* Zr3Ge in I-4, (103) surface: an ML model of the study of adsorption in HSE06+D4 (starting from r2SCAN+rVV10's structures) HSE06-D4 adsorption energy of CO -3.56 eV
* MnRh₃ intermetallic in P6₃/mmc, hexagonal, (0001) surface plane: ML-DFT-r2SCAN r²SCAN adsorption energy of O -0.24 eV
* Y3Fe5O12 in Ia-3d, (110) surface: an ML model of the study of adsorption in HSE06+D4 (starting from r2SCAN's structures) HSE06-D4 adsorption energy of OH -0.52 eV
* FeCo₂Sb₃ (iron cobalt antimonide) in Pmma, orthorhombic, (010) surface plane: ML-RPBE hydrogen adsorption energy calculated with the RPBE functional -0.40 eV